Surrogate-model predictions

m-zirconia, complex of Zr-site Sr and Ni in an interstitial position
functional: ML-estimated HSE06
remark: shallow levels aren't counted
(-/0) acceptor level above the valence band: 2.66 eV

IGZO (InGaZnO₄) (P2/m), complex of Zn-site P and In-site Si, ordered alloy
functional: ML-predicted HSE06
remark: shallow levels aren't counted
(2+/4+) transition level above the valence band: 2.13 eV